Surrogate-model predictions for materials that may not exist (not first-principles results):

Formula & Symmetry & Method & Result \\
\hline
IrSiZn2 & Pmmn & ML-r²SCAN & ε_2^inter(1 eV) 12.4 \\
CaGa4 & I4/mmm & ML-r²SCAN & zero-point energy (ZPE) 26.0 meV atom⁻¹ \\